Surrogate-model predictions

Compound; Space group; Case; Theory; Result
4H-silicon carbide; -; pair made of a chromium atom occupying a carbon lattice site and a selenium atom occupying a silicon lattice site; ML-estimated HSE06 hybrid DFT; binding energy Eb (neutral pair from neutral constituents, energy released on pairing) 1.5 eV
periclase (magnesium oxide); -; pair made of an yttrium atom occupying a magnesium lattice site and hydrogen in an interstitial position; estimated HSE06 hybrid DFT; binding energy Eb (n-type limit, EF = Ec, energy released on pairing) 0.97 eV
B3 aluminum arsenide; -; pair made of a silver atom occupying an aluminum lattice site and a chlorine atom occupying an arsenic lattice site; ML-predicted HSE06 hybrid DFT; binding energy Eb (neutral pair from neutral constituents, energy released on pairing) 3.39 eV
zincblende gallium arsenide; F4̄3m; pair made of a fluorine atom occupying an arsenic lattice site and a selenium atom occupying an arsenic lattice site; ML-estimated HSE06 hybrid DFT; binding energy Eb ((F(As)-Se(As)) (q = -1) formed from F(As) (q = -2) + Se(As) (q = +1), energy released on pairing) 1.02 eV
wurtzite zinc oxide; P6₃mc; pair made of a carbon atom occupying an oxygen lattice site and a molybdenum atom occupying a zinc lattice site; ML-HSE06 hybrid DFT; binding energy Eb ((C(O)-Mo(Zn)) (q = +3) formed from C(O) (q = 0) + Mo(Zn) (q = +3), energy released on pairing) 0.85 eV
β-silicon nitride; P6₃/m; pair made of an arsenic atom occupying a nitrogen lattice site and a phosphorus atom occupying a silicon lattice site; ML-HSE06 hybrid DFT; binding energy Eb (p-type limit, EF = Ev, energy released on pairing) -0.56 eV
monoclinic HfO2; P21/c; Si on Hf's site next to interstitial Li; ML-estimated HSE06 hybrid DFT; binding energy Eb ((Si(Hf)-Liᵢ) (q = -1) formed from Si(Hf) (q = -2) + Liᵢ (q = +1), energy released on pairing) 1.45 eV
germanium-I; -; pair made of carbon in an interstitial position and cobalt in an interstitial position; surrogate HSE06 hybrid DFT; binding energy Eb ((Cᵢ-Coᵢ) (q = 0) formed from Cᵢ (q = -1) + Coᵢ (q = +1), energy released on pairing) 1.08 eV
diamond cubic Si; Fd-3m; S on Si's site next to interstitial Cr; ML-predicted HSE06 hybrid DFT; binding energy Eb ((S(Si)-Crᵢ) (q = 0) formed from S(Si) (q = 0) + Crᵢ (q = 0), energy released on pairing) 1.4 eV
β-gallium oxide; -; pair made of an iron atom occupying a gallium lattice site and a molybdenum atom occupying a gallium lattice site; ML-estimated HSE06 hybrid DFT; binding energy Eb (neutral pair from neutral constituents, energy released on pairing) 0.1 eV
θ-Al2O3; C2/m; Cd on Al's site next to P on Al's site; ML-estimated HSE06 hybrid DFT; binding energy Eb ((Cd(Al)-P(Al)) (q = -1) formed from Cd(Al) (q = -1) + P(Al) (q = 0), energy released on pairing) 0.35 eV
diamond (carbon); -; pair made of a substitutional magnesium atom and iron in an interstitial position; ML-HSE06 hybrid DFT; binding energy Eb ((Mg(C)-Feᵢ) (q = 0) formed from Mg(C) (q = -1) + Feᵢ (q = +1), energy released on pairing) 4.32 eV
tetragonal germanium dioxide; -; pair made of a molybdenum atom occupying a germanium lattice site and a missing germanium atom; ML-HSE06 hybrid DFT; binding energy Eb (p-type limit, EF = Ev, energy released on pairing) 1.02 eV
alpha-gallium nitride; -; pair made of an antimony atom occupying a gallium lattice site and an yttrium atom occupying a gallium lattice site; ML-HSE06 hybrid DFT; binding energy Eb ((Sb(Ga)-Y(Ga)) (q = +2) formed from Sb(Ga) (q = +2) + Y(Ga) (q = 0), energy released on pairing) 0.02 eV
monoclinic zirconia; -; pair made of a carbon atom occupying a zirconium lattice site and a magnesium atom occupying a zirconium lattice site; ML-estimated HSE06 hybrid DFT; binding energy Eb ((C(Zr)-Mg(Zr)) (q = 0) formed from C(Zr) (q = 0) + Mg(Zr) (q = 0), energy released on pairing) 1.3 eV
monoclinic InGaZnO₄ (IGZO); P2/m; pair made of a magnesium atom occupying a zinc lattice site and a titanium atom occupying a gallium lattice site, ordered alloy structure; ML-predicted HSE06 hybrid DFT; binding energy Eb ((Mg(Zn)-Ti(Ga)) (q = +1) formed from Mg(Zn) (q = 0) + Ti(Ga) (q = +1), energy released on pairing) 0.05 eV
w-aluminum nitride; -; pair made of an arsenic atom occupying a nitrogen lattice site and a gallium atom occupying a nitrogen lattice site; surrogate HSE06 hybrid DFT; binding energy Eb ((As(N)-Ga(N)) (q = -1) formed from As(N) (q = 0) + Ga(N) (q = -1), energy released on pairing) 0.47 eV
quartz (silica); P3₂21; pair made of an arsenic atom occupying an oxygen lattice site and a fluorine atom occupying an oxygen lattice site; ML-predicted HSE06 hybrid DFT; binding energy Eb (neutral pair from neutral constituents, energy released on pairing) 4.18 eV
hexagonal boron nitride; -; pair made of a boron antisite on the nitrogen site and a lutetium atom occupying a boron lattice site; estimated HSE06 hybrid DFT; binding energy Eb (neutral pair from neutral constituents, energy released on pairing) 1.42 eV
bixbyite indium oxide; -; pair made of a beryllium atom occupying an indium lattice site and a phosphorus atom occupying an indium lattice site; ML-HSE06 hybrid DFT; binding energy Eb (n-type limit, EF = Ec, energy released on pairing) 1.09 eV
Cu2O; Pn-3m; Mn on Cu's site next to Ta on Cu's site; estimated HSE06 hybrid DFT; binding energy Eb ((Mn(Cu)-Ta(Cu)) (q = +3) formed from Mn(Cu) (q = +1) + Ta(Cu) (q = +2), energy released on pairing) -0.72 eV
rutile (titanium dioxide); -; pair made of a silver atom occupying a titanium lattice site and a boron atom occupying a titanium lattice site; estimated HSE06 hybrid DFT; binding energy Eb ((Ag(Ti)-B(Ti)) (q = -1) formed from Ag(Ti) (q = 0) + B(Ti) (q = -1), energy released on pairing) 0.8 eV
wurtzite beryllium oxide; -; pair made of a lutetium atom occupying a beryllium lattice site and chromium in an interstitial position; ML-predicted HSE06 hybrid DFT; binding energy Eb (neutral pair from neutral constituents, energy released on pairing) 2.42 eV